| formula | symmetry | theory | intrinsic resistivity at 300 K [μΩ-cm] |
|---|---|---|---|
| Hf1 In1 Pd1 Rh1 | F4̄3m, No. 216 | ML-PBEsol | 32.6 |
| La3Ru2Cu | P4/mmm | ML-r²SCAN | 35.4 |
| Hf1 N1 | P6₃/mmc, No. 194 | ML-r²SCAN | 30.8 |
| Ag1 Au2 Sc1 | P6̄, No. 174 | ML-r²SCAN | 17.4 |